Machine-learning estimates, not calculations

| formula | method | remark | interfacial work of separation [J m⁻²] |
|---|---|---|---|
| Rh(111) on Ti-terminated Ti2GaC(0001) | ML-r²SCAN+rVV10 | this method has passed no lab check, and failed one on pairs that react | 6 |
| orthorhombic Ni2Ge(001)/cubic SrO(100) stack | ML-r²SCAN+rVV10 | this method failed a lab check: work of separation | 1.3 |